These calculated values have been blurred a little, so none is exact.

System: the MgO(100) (Fm-3m)/Ca2Ge(100) (Pnma) heterointerface; functional: approximate r2SCAN+rVV10 with HSE06 band edges; conduction band offset of MgO with respect to Ca2Ge: about 1.68 eV.
Turning to the GeTe(11-20) (R3m)/Au2O3(010) (Fdd2) heterointerface, the approximate r2SCAN+rVV10 with HSE06 band edges conduction band offset of GeTe with respect to Au2O3 amounts to about 0.42 eV.
System: Fm-3m MnS(100) on P63/mmc YCuO2(10-10); functional: approximate r2SCAN+rVV10 with HSE06 band edges; conduction band offset of MnS with respect to YCuO2: about 0.08 eV.
Entry for the InP(110) (F-43m)/ScAlN2(010) (Pmc2_1) [wurtzite (10-10)] heterointerface: approximate r2SCAN+rVV10 with HSE06 band edges conduction band offset of InP with respect to ScAlN2 = -1.71 eV.
We consider Fm-3m Li2O(111) on R-3m Sb2Te3(0001), for which the approximate r2SCAN+rVV10 with HSE06 band edges conduction band offset of Li2O with respect to Sb2Te3 is 5.93 eV.
Evaluating the conduction band offset of PbZrO3 with respect to ZnSnAs2 for the PbZrO3(001) (Pbam)/ZnSnAs2(100) (I-42d) heterointerface with approximate r2SCAN+rVV10 with HSE06 band edges gives 1.30 eV.
Approximate r2SCAN+rVV10 with HSE06 band edges | Pnma SrCaGe(100) on F-43m ZnTe(110) | conduction band offset of SrCaGe with respect to ZnTe | about -0.03 eV
The approximate r2SCAN+rVV10 with HSE06 band edges value of the conduction band offset of K2HgO2 with respect to RbH for the K2HgO2(001) (I4/mmm)/RbH(100) (Fm-3m) heterointerface is -0.78 eV.
Q: What is the approximate r2SCAN+rVV10 with HSE06 band edges conduction band offset of YCrO3 with respect to K2S for the YCrO3(100) (Pnma)/K2S(110) (Fm-3m) heterointerface? A: 0.76 eV.
Applied to the Na2O(110) (Fm-3m)/La2Zr2O7(110) (Fd-3m) heterointerface, approximate r2SCAN+rVV10 with HSE06 band edges gives the conduction band offset of Na2O with respect to La2Zr2O7 as -1.1 eV.
When the PtS(112) (P4_2/mmc)/CdAs2(100) (I4_122) heterointerface is treated with approximate r2SCAN+rVV10 with HSE06 band edges, the conduction band offset of PtS with respect to CdAs2 is 0.99 eV.
Checked the approximate r2SCAN+rVV10 with HSE06 band edges conduction band offset of FeGa3 with respect to LiO for the FeGa3(101) (P4_2/mnm)/LiO(10-12) (P6_3/mmc) heterointerface and got -1.10 eV.
Approximate r2SCAN+rVV10 with HSE06 band edges puts the conduction band offset of BaAgP with respect to InP for the BaAgP(10-10) (P6_3/mmc)/InP(110) (F-43m) heterointerface at 0.47 eV.
Turning to the Bi2Se3(0001) (R-3m)/ZnSe(111)A (F-43m) heterointerface, the approximate r2SCAN+rVV10 with HSE06 band edges conduction band offset of Bi2Se3 with respect to ZnSe amounts to about -3.13 eV.
